Predictions of a model fitted to DFT for real and hypothetical materials (not calculations).

At the ML-r2SCAN level, a dilute solid solution of yttrium in Nb in No. 229 shows a ΔH_sol (elemental solute reference) of 1.49 eV.
At the ML-r2SCAN+U level, Bi4Hg3V2O14 in P-1 shows a B_0 of 46.3 GPa.
According to ML-r2SCAN, Pd₈SnGe₂ in No. 12 has a plasma frequency ω_p of 4.81 eV.
At the ML-r2SCAN level, Y₄AlGe₃ in No. 25 shows a ΔE_f of -0.89 eV/atom.
According to ML-r2SCAN+rVV10 with HSE06 band edges, cubic Ge (111) with a trigonal TiTe₂ (0001) overlayer, lattice match 3 (remark: this method failed a lab check) has a Schottky barrier Φ_n of 0.55 eV.
According to ML-r2SCAN, Mn₆Cr₅Ga₄Sn₂Pt₃ in No. 197 has a predicted E_g of 0.00 eV.
According to ML-r2SCAN, the (101) surface of MgThN2 in Pnma has a VBM depth below vacuum of 3.36 eV.
According to ML-r2SCAN, Co₆MnSe₂ in No. 65 has a shear elastic modulus of 36.7 GPa.
According to ML-r2SCAN+rVV10 with HSE06 band edges, a CuZn (110) contact to ML ZrSe₂ (remark: this method failed a lab check) has a Schottky barrier Φ_n of 0.24 eV.
According to ML-r2SCAN+U, Dy₂NiPtO₆ in No. 14 has a shear elastic modulus of 73 GPa.
According to ML-r2SCAN, Hf₂USi₂ in No. 127 has a B_0 of 126 GPa.
According to ML-r2SCAN, Zn₃O₂S in No. 143 has a m_h of 1.61 m0.